Rough figures, taken from calculations and perturbed at random

With approximate HSE06, we obtain for the (Zr(Hf)–In(Hf)) defect complex in monoclinic HfO2 (remark: the host may rearrange around In_Hf(+1)) an association energy (> 0 is attractive) for In(Hf)^+ + Zr(Hf)^0 → (In(Hf)-Zr(Hf))^+ of 0.21 eV.
With approximate HSE06, we obtain for Cl on C's site next to interstitial C in 4H-SiC (P63mc) (remark: Cl_C–C_i(+1) has rearranged away from the named sites; Cl_C–C_i(0) has rearranged away from the named sites) a (0/+) CTL above the VBM of 2.94 eV.
With approximate HSE06, we obtain for Y on Al's site next to a vacancy of Al in wurtzite AlN (P63mc) (remark: Y_Al–v_Al can rearrange into a lower defect; v_Al can rearrange into a lower defect) an association energy (> 0 is attractive) for Y(Al)^0 + V(Al)^- → (Y(Al)-V(Al))^- of 0.56 eV.
With approximate r2SCAN, we obtain for vacancy-mediated Fe diffusion on the Al sublattice in Al2 O3 (R-3c, no. 167) (corundum, q=-3, unpaired electrons: 5) (remark: 1 of the search's elastic bands or relaxations gave no result, which could hide a lower path) a 3D migration barrier of 2.16 eV.
Calculations on the (Mn(Ga)–B(Ga)) defect complex in wurtzite GaN (P63mc, no. 186) with approximate HSE06 yield a (-/0) CTL above the VBM of 1.88 eV.
With approximate HSE06, we obtain for the (H(i)–V(O)) defect complex in alpha-quartz SiO2 (P3221, no. 154) a (-/+) CTL above the VBM of 4.8 eV.
Calculations on the Ti(Zr) defect in monoclinic ZrO2 with approximate HSE06 (remark: the host may rearrange around Ti_Zr(+2)) yield a (+/2+) CTL above the VBM of 0.3 eV.
Calculations on the (Sn(Ga)–S(O)) defect complex in monoclinic Ga2O3 with approximate HSE06 yield an association energy (> 0 is attractive) for Fermi energy at the conduction band edge of -0.12 eV.